| formula | space group | theory | reflectance (633 nm) [%] |
|---|---|---|---|
| Ni₂PdSc | P4/mmm, tetragonal | ML-r2SCAN meta-GGA | 61.0 |
| F₁₁Gd₂Sr | Ibam, orthorhombic | ML-r2SCAN meta-GGA | 6.1 |
| Co₂Fe₂Ge₂Sr | P4̄m2, tetragonal | ML-r2SCAN meta-GGA | 52.5 |
| ScCoPt | Imma | ML-r2SCAN meta-GGA | 59.4 |
| Au₄BiY₂Zn | P3̄m1, trigonal | ML-r2SCAN meta-GGA | 57.8 |
| NbWTe4 | Pm | ML-r²SCAN+rVV10 | 35.9 |
| Sc20Zn3SnAu16 | P3m1 | ML-r2SCAN meta-GGA | 47.3 |
| Au₂Pd | C2/m, monoclinic | ML-r2SCAN meta-GGA | 61.1 |
| Ag₂GaMg | P4/mmm, tetragonal | ML-r2SCAN meta-GGA | 75.4 |
| ordered CdIn₄.₅Ga₀.₅ | P6̄2m, hexagonal | ML-r2SCAN meta-GGA | 90.5 |
| Gd5Ga4Sn3Ru2 | Cmcm | ML-r2SCAN meta-GGA | 50.2 |
| InPd₂Pt₆ | P4₂/mnm, tetragonal | ML-r2SCAN meta-GGA | 71.7 |
| AsPdTe | Pca2₁, orthorhombic | ML-r2SCAN meta-GGA | 54.1 |
| As₄Mg₂PdRh₃ | P4̄m2, tetragonal | ML-r2SCAN meta-GGA | 53.9 |
| As₃Ge₉Te₆Ti₂₀Y₁₀ | P6̄2m, hexagonal | ML-r2SCAN meta-GGA | 48.5 |
| As₄HfNi₄Zr₂ | Pm, monoclinic | ML-r2SCAN meta-GGA | 49.5 |
| La₂Rh₃Si₅ | Ibam, orthorhombic | ML-r2SCAN meta-GGA | 44.7 |
| Bi₂Ca₂Pd₄RhSb | Amm2, orthorhombic | ML-r²SCAN+rVV10 | 52.4 |
| Y2Ag4Zn3Ga | P-4m2 | ML-r2SCAN meta-GGA | 77.3 |
| Ag₃GeN₂Ni₉ | P3̄m1, trigonal | ML-r2SCAN meta-GGA | 47.1 |
| Zr4MnCo3Cu4 | Cmcm | ML-r2SCAN meta-GGA | 57.4 |
| Al₂AsSc₅ | I4/mcm, tetragonal | ML-r2SCAN meta-GGA | 52.7 |
| NbRh₅Ti₂ | Pbam, orthorhombic | ML-r2SCAN meta-GGA | 56.5 |
| CuMg₃PdY₃Zr | P6̄, hexagonal | ML-r2SCAN meta-GGA | 62.9 |